- Hf(10-10) contact to ML MoS2: ML-r2SCAN+rVV10 with HSE06 band edges (remark: this method failed a lab check) electron barrier 1.0 eV
- hafnium gallium silicon tin oxide glass (Hf0.35Ga0.26Si0.25Sn0.14O1.87): ML-r2SCAN+rVV10 (remark: a learned potential made the glass) density 6.1 g/cm³
- P63/m Nb3Se4(10-10) on P6/mmm BaAg5(10-10): ML-r2SCAN+rVV10 (remark: this method failed a lab check) work of separation 1.3 J/m²
- Y6CuMo3Au2 (space group No. 8): ML-DFT (r2SCAN) energy of formation -0.2 eV per atom
- monolayer WSSe (Se side down) on Os(10-10): ML-r2SCAN+rVV10 unrelaxed work of separation 1.4 J/m²
- RuSiO5 (space group No. 1): ML-r2SCAN+rVV10 bulk modulus 52 GPa
- potassium aurate (KAuO2) (space group No. 58), (100) surface plane: ML-DFT (r2SCAN) ionization potential 4.2 eV
- PuH2Br6 (space group No. 15): ML-r2SCAN+rVV10 mean electron mass 28 electron masses